To the reader: each result here is what a machine-learned model estimates the named functional would give, not a calculation or measurement. Some random noise has been added.

The table lists the estimated DFT-r2SCAN bulk-to-interface transfer energy (dopant energy at the best interface site minus that in the semiconductor) for a single aluminum interstitial in the interfacial region of TaAl3/Ge (110) (remark: an idealized interface) as -1.96 eV.
Estimated DFT-r2SCAN puts the dopant segregation energy for one beryllium atom in place of a host Ge atom at the plane of contact between WNi4 (relaxed from COD 1523560) and Ge (111) (remark: an idealized interface) at about -1.0 eV.
In the estimated DFT-HSE06 description of a complex of a vacant O site and substitutional S on the O site in A-La2O3, the association energy (neutral defects, positive if bound) is -0.1 eV.
We consider Mg (0001) in contact with ZrC (001) (rock salt structure) across an interface containing titanium at an areal density of 5.8 nm^-2 (remark: this method has passed no lab check, and failed one on pairs that react), for which the estimated r²SCAN+rVV10 relaxed work of separation is 1.6 J m⁻².
As for F on O's site next to interstitial Au in cubic Y2O3 (Ia-3), the binding energy (positive if they attract) (between neutral defects) with estimated DFT-HSE06 comes out at about 2.80 eV.
The complex binding energy for neutral pair from neutral constituents (positive if bound) that estimated DFT-HSE06 assigns to the Li-Pd pair (Li_i–Pd_i) in 3C-carborundum is 1.25 eV.
If you need the binding energy (positive if they attract) (between neutral defects) for the Bi_O–O_i pair in anatase TiO2 (I4_1/amd, #141), estimated DFT-HSE06 gives 3.0 eV.
Note that the estimated DFT-HSE06 binding energy (positive if they attract) (between neutral defects) for vanadium on Ge's site next to interstitial F in diamond-cubic Ge (Fd-3m) is 1.87 eV.
Entry for the La5Si3/Si (100) heterointerface hosting the C_i defect (remark: an idealized interface): estimated DFT-r2SCAN best-site segregation energy (interface minus semiconductor interior) = -2.7 eV.
With estimated DFT-r2SCAN, the energy of segregation (dopant at the optimal interface site minus dopant in the semiconductor) for one tellurium atom in place of a host Si atom at the plane of contact between HfGe (FeB type) and Si (100) (remark: an idealized interface) is -2.01 eV.
